Surrogate-model predictions

Compound	Functional	Remark	Work of separation [J/m²]
P6₃/mmc Cd(0001) on P6₃/mmc C(0001)	estimated r2SCAN+rVV10	-	0.37
ruthenium diboride-type RuB₂(110)/Al(111) interface	estimated r2SCAN+rVV10	this method has passed no lab check, and failed one on pairs that react	2.83
P6/mmm TaB₂(101̄2) on Fm3̄m Ag(100)	estimated r2SCAN+rVV10	-	2.5
Fd3̄m SrPd₂(110) on Pm3̄m ErMg(100)	estimated r2SCAN+rVV10	-	3.02
Cmcm NiB(010) on P2₁3 RhSi(100)	estimated r2SCAN+rVV10	-	2.79
Pbcn Mo₂C(101) on P2₁ Te₂O₅(001)	estimated r2SCAN+rVV10	this method failed a lab check: work of separation	2.25
Pmc21 InGaN2(110) [wurtzite (10-10)] on P212121 BaSiO3(001)	estimated r2SCAN+rVV10	-	1.41
AgMg(110) on ZrO2(110) (polar orthorhombic hafnia structure)	estimated r2SCAN+rVV10	this method failed a lab check: a work of adhesion's change between two substrates	1.28
CrB-type NbB(010)/Ni(111) interface	estimated r2SCAN+rVV10	this method has passed no lab check, and failed one on pairs that react	4.66
Pm3̄m LuMg(111) on Fm3̄m ZrB₁₂(111)	estimated r2SCAN+rVV10	-	5.04
Fm3̄m Pd(100) on Cmc2₁ BaZnF₄(110)	estimated r2SCAN+rVV10	this method failed a lab check: work of separation	0.6
Fm3̄m KCl(110) on F4̄3m AlP(110)	estimated r2SCAN+rVV10	-	0.39
Fd3̄m LiGa(110) on Pm3̄m SmRh(111)	estimated r2SCAN+rVV10	-	2.38
P6₃/mmc Co(101̄1) on Fd3̄m LuIr₂(111)	estimated r2SCAN+rVV10	-	4.12
Pm3̄m BaNbO₃(100) on Pbcm CaNb₂O₄(100)	estimated r2SCAN+rVV10	this method failed a lab check: work of separation	1.65
P63/mmc Ho(10-11) on Cmcm YSi(111)	estimated r2SCAN+rVV10	-	2.16
Pnnm CuSe2(001) on P6/mmm ZrB2(11-20)	estimated r2SCAN+rVV10	-	2.66
AgMg(110) on ZrO2(001) (tetragonal zirconia structure)	estimated r2SCAN+rVV10	this method failed a lab check: a work of adhesion's change between two substrates	1.05
Fd3̄m TiW(110) [bcc (110)] on I4/mcm V₅Si₃(110)	estimated r2SCAN+rVV10	-	4.93
Pm3̄m TbZn(110) on Pnma NiGe(101)	estimated r2SCAN+rVV10	-	2.9
Im3̄m Ta(110) on Fm3̄m MgO(100)	estimated r2SCAN+rVV10	this method failed a lab check: work of separation	0.9
P-3m1 SiTe2(10-10) on R-3m NaTmS2(0001)	estimated r2SCAN+rVV10	this method failed a lab check: work of separation	0.42
Fm-3m CoSi2(110) on P2/c Lu2WO6(001)	estimated r2SCAN+rVV10	this method failed a lab check: work of separation	1.59
fluorite-type CdF₂(111)/Au(001) interface	estimated r2SCAN+rVV10	this method failed a lab check: a work of adhesion's change between two substrates	0.63
Pm3̄m HfIr₃(111) on R3̄ MgPdF₆(011̄2)	estimated r2SCAN+rVV10	this method failed a lab check: work of separation	2.97
R3̄m LiPb(101̄1) on I4₁md NbP(001)	estimated r2SCAN+rVV10	-	2.38
P6₃/mmc Hf₃Al₃C₅(0001) on Pn3̄m Cu₂O(111)	estimated r2SCAN+rVV10	this method failed a lab check: work of separation	2.55
P4̄3n Ag₃PO₄(110) on I4̄2d CuAlTe₂(110)	estimated r2SCAN+rVV10	-	1.17
rock salt-type ZrC(001)/Ca(001) interface	estimated r2SCAN+rVV10	this method has passed no lab check, and failed one on pairs that react	1.5
Cmmm Ta₅B₆(010) on P6₃/mmc Zr(0001)	estimated r2SCAN+rVV10	-	5.44
P6̄m2 WC(101̄0) on Pm3̄m MgAu(110)	estimated r2SCAN+rVV10	-	2.35
CuZn(110) on Al-ended Ti2AlC(0001) (211 MAX structure)	estimated r2SCAN+rVV10	this method has passed no lab check, and failed one on pairs that react	2.7